Values estimated by a neural network for real and hypothetical materials:

1. Li4CrAsO6 (#146), temp. 300 K: ML-r2SCAN+U isotopically pure lattice thermal conductivity 13 W/(m K)